Neural-network predictions (not calculations).

ML-r2SCAN meta-GGA gives the (100) surface plane of Ag2CuGeO4 (space group I-4, no. 82) an ionization energy of 6.1 eV.

ML-r2SCAN meta-GGA gives the (110) surface of Zn5TeS4 (space group I-4) an ionization energy of 6.1 eV.

ML-r2SCAN+rVV10 predicts that the (001) surface of C9H13Cl2N3O (space group Cm) has an ionization energy of 5.7 eV.

ML-r2SCAN meta-GGA predicts that the (001) surface plane of ordered CsW0.5Mo0.5O3 (space group Pnma, no. 62) has an ionization energy of 2.6 eV.